AgTc2W (P21/m, #11) by ML-r2SCAN, quasi-harmonic to first order → average linear CTE at 300 K (r2SCAN) 7.8 ×10⁻⁶ K⁻¹
AsCsSrTe3 (P21/c, #14) by ML-r2SCAN+rVV10 → average linear thermal expansion coefficient at 300 K 22.5 ×10⁻⁶ K⁻¹
GeIrY2 (Cmmm, #65) by ML-r2SCAN, quasi-harmonic to first order → average linear CTE at 300 K (r2SCAN) 10.5 ×10⁻⁶ K⁻¹
ScCrGe2 (Pbam) by ML-r2SCAN, quasi-harmonic to first order → average linear CTE at 300 K (r2SCAN) 13.9 ×10⁻⁶ K⁻¹
CH3O7PrS (P43, #78) by ML-DFT (r2SCAN) → average linear thermal expansion coefficient at 300 K 14.9 ×10⁻⁶ K⁻¹
C2InU2 (I4/mmm, #139) by ML-r2SCAN, quasi-harmonic to first order → average linear CTE at 300 K (r2SCAN) 7.8 ×10⁻⁶ K⁻¹
Al3C21Sc15Zr5 (P-6m2, #187) by ML-r2SCAN, quasi-harmonic to first order → average linear CTE at 300 K (r2SCAN) 7.1 ×10⁻⁶ K⁻¹
AsBa6Li3O3P2 (P1, #1) by ML-DFT (r2SCAN) → average linear thermal expansion coefficient at 300 K 17.0 ×10⁻⁶ K⁻¹
Mg2TiO4 (C2/m) by ML-r2SCAN, quasi-harmonic to first order → average linear CTE at 300 K (r2SCAN) 10.4 ×10⁻⁶ K⁻¹
Au2Ge10Ir3 (Ama2, #40) by ML-DFT (r2SCAN) → average linear thermal expansion coefficient at 300 K 9.7 ×10⁻⁶ K⁻¹
MgB4 (Pnma) by ML-r2SCAN+rVV10, quasi-harmonic to first order → average linear CTE at 300 K (r2SCAN) 5.9 ×10⁻⁶ K⁻¹
Bi4Ga2S9 (P-1, #2) by ML-r2SCAN+rVV10 → average linear thermal expansion coefficient at 300 K 12.4 ×10⁻⁶ K⁻¹
Al6Fe5Ir (Cmmm, #65) by ML-r2SCAN, quasi-harmonic to first order → average linear CTE at 300 K (r2SCAN) 9.8 ×10⁻⁶ K⁻¹
Ba2Hg3I6O22Si (Pnma, #62) by ML-r2SCAN, quasi-harmonic to first order → average linear CTE at 300 K (r2SCAN) 13.8 ×10⁻⁶ K⁻¹
ordered Ga0.25Al0.75Ni (Im-3m, #229) by ML-r2SCAN, quasi-harmonic to first order → average linear CTE at 300 K (r2SCAN) 12.6 ×10⁻⁶ K⁻¹
Ba2GeSi3Sr (P63mc, #186) by ML-DFT (r2SCAN) → average linear thermal expansion coefficient at 300 K 13.9 ×10⁻⁶ K⁻¹
NiPt (Pnma, #62) by ML-r2SCAN, quasi-harmonic to first order → average linear CTE at 300 K (r2SCAN) 11.5 ×10⁻⁶ K⁻¹
GeHoW (Pnma, #62) by ML-r2SCAN, quasi-harmonic to first order → average linear CTE at 300 K (r2SCAN) 7.7 ×10⁻⁶ K⁻¹
Pb2O3 (lead sesquioxide) (C2/m, #12) by ML-DFT (r2SCAN) → average linear thermal expansion coefficient at 300 K 7.3 ×10⁻⁶ K⁻¹
KLi2O4RbTi (Ima2, #46) by ML-r2SCAN+rVV10, quasi-harmonic to first order → average linear CTE at 300 K (r2SCAN) 19.3 ×10⁻⁶ K⁻¹
ordered In0.25Al0.75Sb (P-43m, #215) by ML-r2SCAN+rVV10 → average linear thermal expansion coefficient at 300 K 4.8 ×10⁻⁶ K⁻¹
MoNSc (P4/nmm, #129) by ML-r2SCAN, quasi-harmonic to first order → average linear CTE at 300 K (r2SCAN) 6.4 ×10⁻⁶ K⁻¹
ordered Ta0.25Nb0.75C (Pm-3m, #221) by ML-DFT (r2SCAN) → average linear thermal expansion coefficient at 300 K 6.6 ×10⁻⁶ K⁻¹
Pd2Ti13Zn3 (P-6m2, #187) by ML-r2SCAN, quasi-harmonic to first order → average linear CTE at 300 K (r2SCAN) 9.6 ×10⁻⁶ K⁻¹
Ti3InC (Pm-3m) by ML-r2SCAN, quasi-harmonic to first order → average linear CTE at 300 K (r2SCAN) 6.5 ×10⁻⁶ K⁻¹
ScTi2Si4NiPt12 (P2) by ML-r2SCAN, quasi-harmonic to first order → average linear CTE at 300 K (r2SCAN) 8.7 ×10⁻⁶ K⁻¹
GaIr2SbTa2 (I-42d, #122) by ML-DFT (r2SCAN) → average linear thermal expansion coefficient at 300 K 5.6 ×10⁻⁶ K⁻¹
FeIn3O6 (Ia-3, #206) by ML-DFT (r2SCAN) → average linear thermal expansion coefficient at 300 K 7.0 ×10⁻⁶ K⁻¹
BN2Sc3 (Immm, #71) by ML-r2SCAN, quasi-harmonic to first order → average linear CTE at 300 K (r2SCAN) 7.5 ×10⁻⁶ K⁻¹
Pd3S9Sr (Pbca, #61) by ML-r2SCAN+rVV10 → average linear thermal expansion coefficient at 300 K 10.9 ×10⁻⁶ K⁻¹
Ag5BHf2Pt (P4/mmm, #123) by ML-r2SCAN, quasi-harmonic to first order → average linear CTE at 300 K (r2SCAN) 12.8 ×10⁻⁶ K⁻¹
Ca4NSb2 (I4/mmm, #139) by ML-DFT (r2SCAN) → average linear thermal expansion coefficient at 300 K 14.6 ×10⁻⁶ K⁻¹